Machine-learning estimates, not calculations

Q: What does ML-predicted r2SCAN+rVV10 give for Fm-3m PbS(100) on Fm-3m SnF3(100)?
A: The work of separation is 0.24 J/m².

Task: estimate the ML-predicted r2SCAN+rVV10 result for YGe(111) grown on AuBr(001) (remark: this method failed a lab check: work of separation).
Answer: work of separation 0.6 J/m²

Q: What does ML-predicted r2SCAN+rVV10 give for Pd3B(010) grown on ε-GaSe(0001) (remark: this method failed a lab check: work of separation)?
A: The work of separation is 0.92 J/m².

Task: estimate the ML-predicted r2SCAN+rVV10 result for Ru(10-10) grown on CsS(011) (remark: this method failed a lab check: work of separation).
Answer: work of separation 1.56 J/m²